Estimates, from a fitted model

# ML-estimated volume per atom [Å³]; ML-estimated formation enthalpy [eV/atom]; ML-estimated Debye temperature [K]; ML-estimated bulk modulus K [GPa]; ML-estimated T_m [kelvin]
DyCuSb2BrO6: 15.3, -1.9, 310, 78, 1385
NaMn2OsO6: 10.9, -1.7, 400, 130, 1342
K3LiMo2O8: 16.9, -2.2, 280, 29, 1067
FeMoH8C2S2O4: 11.8, -0.76, 290, 21, 621
Pb2C7S2O7: 15.9, -0.64, 210, 23, 668
SrV2B2: 15.2, -0.33, 460, 100, 1913
RbPdCl3: 27, -1.4, 170, 19, 699
Ca5GeCl6O4: 19.7, -2.8, 330, 49, 1310
Nd3Si2F3O7: 12.8, -3.8, 450, 130, 1818
GaNiI4: 35, -0.49, 130, 15, 658
Ba3In2Cd5O11: 15.1, -1.9, 300, 110, 1669
Pd12Nd3Ga4: 16.8, -0.8, 280, 130, 1498
Co3.4Cd0.6Bi2O9: 12.2, -1.3, 350, 120, 1394
Ga2Te3H10O20C2: 10.5, -1.3, 330, 32, 676
RbPbCO3F: 17.0, -1.9, 230, 37, 942
Cs0.1884Li1.6956Ni0.0384O: 11.0, -1.9, 520, 54, 1251
Sr3S4Br2: 27, -1.9, 230, 36, 1155
Er3NiGaS7: 19.8, -1.7, 290, 76, 1629
AlIn7P8: 25, -0.39, 310, 71, 1294
CrH6N4: 8.8, -0.16, 410, 24, 576
HgS6Ti0.1V1.9: 20, -0.69, 220, 38, 1086
Cu3Sb2: 17.6, -0.05, 270, 90, 936
CaO6: 14.1, -0.8, 310, 25, 586
KHo3Ge2Cl2O8: 16.5, -2.9, 340, 80, 1821